Estimates, from a fitted model

# ML-estimated thermal conductivity k [W m⁻¹ K⁻¹]; ML-estimated formation enthalpy [eV atom⁻¹]; ML-estimated bulk modulus K [GPa]; ML-estimated hardness [GPa]
BeGa2S4, 5.8, -1.0, 62, 4.9
BaSb4Zr3 (Fmmm, orthorhombic), 6.6, -1.0, 71, 4.5
SSr6, 9.0, -0.61, 15.5, 0.53
Te0.9Se0.1, 1.25, -0.03, 20.3, 0.8
Al2GeO4, 4.31, -2.8, 84, 9
O6PtTa2 (C2/m, monoclinic), 7.0, -2.4, 234, 9
Cd0.98Ca0.02F2, 3.52, -2.5, 100, 1.6
KBa9Hf6AgO22, 1.65, -3.3, 115, 7.1
Sr0.59Cd0.41F2, 2.16, -3.5, 77, 1.7
EuLi4O3, 4.96, -2.4, 78, 4.5
B3Ba4ErO10, 1.57, -3.2, 77, 5.1
Br10O7Si6, 1.74, -1.9, 11.6, 1.9
La2ZnW2N6, 5.7, -1.0, 164, 10
SnSr2Te4, 0.69, -1.1, 24.6, 1.4
Cr2Os2S5.6Se1.4, 6.6, -0.62, 75, 5.0
KPbTeO3F, 0.82, -1.7, 27.3, 2.0
BrCd2I12In9, 0.334, -0.55, 17.7, 0.47
AsNbSc, 15.5, -1.0, 124, 7.3
Tl0.44Cu0.11Ag0.4InTe2, 0.50, -0.34, 29.2, 1.1
N4Na8Zr, 2.83, -0.42, 51, 3.6
Sr0.536Ir0.134Se2, 0.72, -1.0, 36.2, 1.7
Ba2Ca3O11Si3, 2.02, -3.4, 91, 5.7
CsLiSe, 1.00, -1.4, 20.8, 1.1
K4ZnSb0.8As1.2, 1.21, -0.54, 16.1, 1.1